ML-r2SCAN predicts that CuInTeS [Cc] has a static dielectric constant ε0 of 14. ML-r2SCAN and HSE06 predicts that zinc aluminate [I41/amd] has a static dielectric constant ε0 of 9. ML-r2SCAN+U and PBEsol+U gives SrFeRuO6 [P312] a static dielectric constant ε0 of 23. ML-r2SCAN predicts that La4Sb2O9 [P1] has a static dielectric constant ε0 of 14. ML-r2SCAN and r2SCAN+rVV10 gives potassium diselenide [P63/mmc] a static dielectric constant ε0 of 6.0. ML-PBEsol+U gives NiZnMoO6 [P42nm] a static dielectric constant ε0 of 39. ML-r2SCAN predicts that Fe2NbAl [Fm-3m] has a static dielectric constant ε0 of 61. ML-PBEsol+U predicts that Y(ClO4)3 [P63/m] has a static dielectric constant ε0 of 6.4.